These calculated values have been blurred a little, so none is exact

2H-WSe2 (space group P63/mmc), N on Se's site next to Ta on W's site
functional: approximate HSE06
pair binding energy ((N_{Se}–Ta_{W})′ from N_{Se}^{×} + Ta_{W}′, energy released on pairing): 0.09 eV

cubic Y2O3 (space group Ia-3), Ge on Y's site next to Si on Y's site
functional: approximate HSE06
pair binding energy ((Ge_{Y}–Si_{Y})^{×} from Ge_{Y}′ + Si_{Y}^{•}, energy released on pairing): 1.29 eV

orthorhombic HfO2 (space group Pca2_1, #29), Al-on-Hf substitution paired with an Al-on-Hf substitution
functional: approximate HSE06
remark: the host may rearrange around Al_Hf–Al_Hf(0)
pair binding energy ((Al_{Hf}–Al_{Hf})^{×} from Al_{Hf}^{×} + Al_{Hf}^{×}, energy released on pairing): 1.05 eV

bixbyite In2O3, H interstitial paired with the F interstitial
functional: approximate HSE06
remark: F_i can rearrange into a lower defect
pair binding energy ((F_{i}–H_{i})^{•} from F_{i}^{×} + H_{i}^{•}, energy released on pairing): -0.02 eV

4H-SiC (space group P6_3mc, #186), N interstitial paired with a Cl-on-C substitution
functional: approximate HSE06
remark: Cl_C–N_i(+2) is lower with its parts further apart; N_i can rearrange into a lower defect
pair binding energy ((Cl_{C}–N_{i})^{••} from Cl_{C}^{••} + N_{i}^{×}, energy released on pairing): 0.84 eV

Ge-I, Bi at a substitutional site paired with As at a substitutional site
functional: approximate HSE06
pair binding energy (Fermi energy at the valence band edge, energy released on pairing): -0.37 eV

c-Si, Cl interstitial paired with S at a substitutional site
functional: approximate HSE06
pair binding energy ((S_{Si}–Cl_{i})^{•} from S_{Si}^{×} + Cl_{i}^{•}, energy released on pairing): 1.82 eV

hexagonal BN, nitrogen–boron divacancy
functional: approximate HSE06
remark: the host may rearrange around v_B–v_N(+2); v_B can rearrange into a lower defect
pair binding energy ((Va_{B}–Va_{N})^{••} from Va_{B}^{×} + Va_{N}^{•} + h⁺, energy released on pairing): 3.5 eV

rock-salt MgO, Sc-on-Mg substitution paired with a Na-on-Mg substitution
functional: approximate HSE06
pair binding energy (neutral pair from neutral constituents, energy released on pairing): 6.2 eV

molybdenite (MoS2) (space group P6_3/mmc, #194), vacant S site paired with a Re-on-Mo substitution
functional: approximate HSE06
remark: the donor level of Re_Mo is probably too deep
pair binding energy ((Re_{Mo}–Va_{S})′ from Re_{Mo}^{×} + Va_{S}′, energy released on pairing): 0.92 eV

wurtzite GaN (space group P6_3mc, #186), Be-on-Ga substitution paired with a B-on-Ga substitution
functional: approximate HSE06
pair binding energy (Fermi energy at the conduction band edge, energy released on pairing): 0.19 eV

quartz (SiO2) (space group P3_221, #154), Mg-on-Si substitution paired with a Hf-on-Si substitution
functional: approximate HSE06
remark: the host may rearrange around Hf_Si–Mg_Si(0); the host may rearrange around Mg_Si(0)
pair binding energy ((Hf_{Si}–Mg_{Si})^{×} from Hf_{Si}^{×} + Mg_{Si}^{×}, energy released on pairing): 2.19 eV

wurtzite ZnO (space group P6_3mc, #186), Mg-on-Zn substitution paired with a Cl-on-O substitution
functional: approximate HSE06
pair binding energy (Fermi energy at the conduction band edge, energy released on pairing): 0.14 eV

InGaZnO4 (space group P2/m), Sn on Ga's site next to a vacancy of In, an ordered alloy
functional: approximate HSE06
remark: Sn_Ga–v_In(+2) can rearrange into a lower defect; the host may rearrange around Sn_Ga–v_In(+2); a lower state of Sn_Ga–v_In(+2) may be missing; Sn_Ga–v_In can rearrange into a lower defect; the host may rearrange around v_In(0)
pair binding energy ((Sn_{Ga}–Va_{In})^{••} from Sn_{Ga}^{•} + Va_{In}^{×} + h⁺, energy released on pairing): 0.73 eV

2H-AlN, S-on-N substitution paired with a C-on-N substitution
functional: approximate HSE06
pair binding energy ((C_{N}–S_{N})^{×} from C_{N}′ + S_{N}^{•}, energy released on pairing): 0.69 eV

θ-Al2O3 (space group C2/m), Hf on Al's site next to Si on Al's site
functional: approximate HSE06
pair binding energy ((Hf_{Al}–Si_{Al})^{×} from Hf_{Al}′ + Si_{Al}^{•}, energy released on pairing): 1.23 eV

rutile GeO2, vacant Ge site paired with a Si-on-Ge substitution
functional: approximate HSE06
remark: Si_Ge–v_Ge(-4) may not be converged; Si_Ge–v_Ge can rearrange into a lower defect; v_Ge(-4) may not be converged; v_Ge can rearrange into a lower defect
pair binding energy (Fermi energy at the conduction band edge, energy released on pairing): -0.27 eV

α-SnO (space group P4/nmm), K on Sn's site next to Y on Sn's site
functional: approximate HSE06
pair binding energy ((K_{Sn}–Y_{Sn})^{×} from K_{Sn}′ + Y_{Sn}^{•}, energy released on pairing): 0.35 eV

β-Ga2O3 (space group C2/m, #12), H interstitial paired with a N-on-O substitution
functional: approximate HSE06
pair binding energy ((N_{O}–H_{i})^{•••} from N_{O}^{••} + H_{i}^{•}, energy released on pairing): -0.89 eV

cubic GaAs, H interstitial paired with a vacant As site
functional: approximate HSE06
remark: v_As–H_i can rearrange into a lower defect; v_As can rearrange into a lower defect
pair binding energy (neutral pair from neutral constituents, energy released on pairing): 2.29 eV

baddeleyite (ZrO2), H interstitial paired with a Nb-on-Zr substitution
functional: approximate HSE06
pair binding energy ((Nb_{Zr}–H_{i})′′ from Nb_{Zr}′ + H_{i}′, energy released on pairing): -0.47 eV

zinc-blende Si0.5Ge0.5, Sn-on-Ge substitution paired with a B-on-Si substitution, an ordered alloy
functional: approximate HSE06
remark: B_Si–Sn_Ge(-1) can rearrange into a lower defect; B_Si(-1) can rearrange into a lower defect; Sn_Ge(0) can rearrange into a lower defect
pair binding energy (Fermi energy at the conduction band edge, energy released on pairing): 0.02 eV

beta-Si3N4, Hf-on-Si substitution paired with a B-on-Si substitution
functional: approximate HSE06
pair binding energy ((B_{Si}–Hf_{Si})′ from B_{Si}′ + Hf_{Si}^{×}, energy released on pairing): -0.25 eV

wurtzite BeO, H interstitial paired with a vacant O site
functional: approximate HSE06
pair binding energy (neutral pair from neutral constituents, energy released on pairing): 3.1 eV